GaAlCa3Sb2 in P-4m2 by ML-r2SCAN => plasma frequency 2.20 eV
ZnMg3Se4 in P-43m, lithium on the magnesium site by ML-r2SCAN+rVV10 with HSE06 band edges (remark: further charges may be stable) => transition level above valence band (0/-1) 0.95 eV
TaKS4 in C2/c, sulfur vacancy by ML-HSE06 (remark: further charges may be stable) => transition level above valence band (+1/0) 0.19 eV
interface of Al0.25Ga0.75As0.5P0.5 with Ga0.5625Al0.4375As grown on GaAs(001) by ML-HSE06 + spin-orbit coupling (remark: this method failed a lab check) => hole barrier from the first layer into the second -0.05 eV
(01-12) Ir2Zr3 surface in P-3m1 by ML-r2SCAN => work function 3.71 eV
Th(NH3)(H5BN)2 in P2/m by ML-r2SCAN+rVV10 => shear modulus 9.9 GPa
ZrSeO4 in P21 by ML-DD-r2SCANH with spin-orbit coupling => predicted band gap 6.21 eV
HfP2Au2Se15 in P1 by ML-r2SCAN+rVV10 => hole mass 2.26 m_e
CsLi2As in Pmmn by ML-r2SCAN => bulk modulus 18.5 GPa
Pd4SnGa in Amm2 by ML-r2SCAN => resistivity at 300 K 13.7 μΩ cm
Al2La2SrSeO10 in P21/c by ML-r2SCAN => mean electron mass 0.81 electron masses
CaLi3Si8 in Pmn21 by ML-r2SCAN => plasma energy in r2SCAN 3.69 eV
RbLaS2(10-14) with a GeSb2Te4(0001) overlayer by ML-r2SCAN+rVV10 with HSE06 band edges => valence offset (film less substrate) 0.87 eV
amorphous Zr31Y28Al26Nb15 oxide by ML-r2SCAN (remark: a learned potential made the glass) => static dielectric constant 18.9
(010) RuSc3 surface in Pnma by ML-r2SCAN => work function 2.92 eV
Be3SeAs2 in Cmc21, temperature: 300 by ML-r2SCAN => mean lattice thermal conductivity with one isotope of each element at 300 K by the Boltzmann equation in r2SCAN 48 W/(m K)